README: all listed values are machine-learned estimates of what the stated method would give and should not be cited as calculations or measurements. Some random noise has been added.

The ML-predicted HSE06 number for the defect-defect binding energy of Si containing the Ba_Si substitutional defect and substitutional Sc on the Si site as nearest neighbours (remark: all defects neutral) is 2.75 eV.
Turning to a defect pair in SiGe, ordered as zinc blende (the real alloy is random) with the P_Ge substitutional defect next to a single Pt interstitial, the ML-predicted HSE06 binding energy (separated minus paired, all defects neutral) amounts to about 0.7 eV.
We report the ML-predicted HSE06 binding energy (drop in energy from two distant neutral defects to one neutral pair) for substitutional Br on the Si site in the first coordination shell of As at a site normally held by Si in SiGe (F-43m) as about 0.7 eV.
For the binding energy for interstitial Mn in the first coordination shell of interstitial Na in Si (Fd-3m) (remark: all defects neutral), the ML-predicted HSE06 value is 1.4 eV.
Our ML-predicted HSE06 estimate of the total association energy (energy released when the vacancy and all dopants come together, all species neutral) for the Ga3V complex in germanium is 1.6 eV.
For a single Ti atom replacing Si and one Mo atom in place of a host Si atom side by side in silicon, the pairing energy (isolated neutral defects minus neutral pair, positive if bound) expected from ML-predicted HSE06 is 1.5 eV.
Next is As substituting for Si and substitutional Cd on the Si site side by side in Si (Fd-3m) (remark: all defects neutral), where ML-predicted HSE06 puts the pair binding energy at 1.9 eV.
We consider Ni at a site normally held by Si in the first coordination shell of the vanadium-on-Ge substitution in SiGe, for which the ML-predicted HSE06 pair binding energy (neutral charge states, negative if unbound) is 1.9 eV.
System: a defect pair in germanium with a substitutional Si atom next to a single Mo atom replacing Ge; functional: ML-predicted HSE06; pair dissociation energy (energy needed to split the neutral pair into isolated neutral defects): about 0.1 eV.
We report the ML-predicted HSE06 cumulative binding energy for a cluster of two Sb and one S substituted next to a vacancy in silicon (remark: all defects neutral) as 6.1 eV.
ML-predicted HSE06 predicts the neutral-pair binding energy (positive when the pair is more stable than its separate neutral parts) for Zn at an interstitial site next to substitutional N on the Ge site in germanium to be about 2.6 eV.
We report the ML-predicted HSE06 capture energy (drop in energy on adding one neutral interstitial to the neutral cluster) for a monovacancy with two Be substituted in its first shell in Ge after capturing an interstitial Na atom as 2.38 eV.
Result for a substitutional Hf atom as a nearest neighbour of O at a site normally held by Si in silicon, ML-predicted HSE06 level, pair binding energy (neutral charge states, negative if unbound): 2.9 eV.
Using ML-predicted HSE06, we find that the neutral-state binding energy for a single Ru atom replacing Si with one Ga atom in place of a host Si atom as its nearest neighbour in SiGe (F-43m) is 0.3 eV.
With the ML-predicted HSE06 functional, the cumulative binding energy for the vacancy-dopant cluster ZnBe3V in germanium (remark: all defects neutral) works out to about 2.8 eV.
ML-predicted HSE06 predicts the defect-pair binding energy (all species neutral, positive for attraction) for Zn at an interstitial site immediately neighbouring Cr at an interstitial site in Ge to be 1.3 eV.
We consider a single Ru interstitial trapped by the Sb2V complex in germanium, for which the ML-predicted HSE06 interstitial detachment energy (cost of moving the added interstitial far from the cluster, all species neutral) is about 3.2 eV.
With the ML-predicted HSE06 functional, the neutral complex binding energy for the In_Ge substitutional defect and an extra Hf atom between lattice sites on neighbouring sites in SiGe, ordered as zinc blende (the real alloy is random) works out to 1.72 eV.
